* LaCo7Rh7Au3 in P-6, No. 174: ML-r²SCAN formation energy -0.1 eV/atom
* Na4OF2 in P-1: ML-r²SCAN electron effective mass 0.5 m_e
* Sr2YbSi3O9 in C2/c, No. 15: ML-r²SCAN+U formation energy -3.3 eV/atom
* NaNiF4 in P21/c, No. 14, at T = 300 K: ML-r²SCAN+U isotopically pure lattice thermal conductivity 2.2 W/(m K)
* Na2YAlO4 in P2/m: ML-r²SCAN formation energy -2.8 eV/atom
* ZnCa3Te4 in P-43m, (210) surface: ML-RPBE adsorption energy of CO by RPBE -0.3 eV
* PbFe3O4 in Fm-3m, No. 225, (111) slab: ML-r²SCAN ionization potential 3.9 eV
* BaMgMo2O8 in C2/m, No. 12: ML-HSE06 formation energy -2.4 eV/atom